These calculated values have been blurred a little, so none is exact

Crystal & Case & Method & Remark & Result \\
\hline
θ-Al2O3 & Ta(i), q = +5 & approximate r2SCAN & r2SCAN's barrier changed by +0.77 eV from the smaller supercell to the larger, so it may not be converged in the cell's size; In r2SCAN a form with the displaced host atom further from the guest, or the host further rearranged, lies up to 0.3 eV below the lowest compact form; The r2SCAN search in 240 sites also met a path whose top is at only about 2.1 eV & migration enthalpy (along [0 1 0]) 2.58 eV \\
4H-CSi & F incorporated on the C sublattice complexed with vanadium incorporated on the Si sublattice & approximate hybrid DFT (HSE06) & - & binding energy (positive if they attract) (Fermi level at the conduction band's bottom) 1.45 eV \\
monoclinic HfO2 & nearest-neighbour pair of S on the O sublattice and Ti at a site normally held by Hf & approximate HSE06 & S_O–Ti_Hf(+6) may not be converged; the host may rearrange around S_O–Ti_Hf(+6) & transition level above valence band (+6/+4) 0.52 eV \\
wurtzite GaN & nearest-neighbor pair of Fe on the Ga site and C substituting for Ga & approximate HSE06 & - & binding energy, neutral complex from neutral partners 1.49 eV \\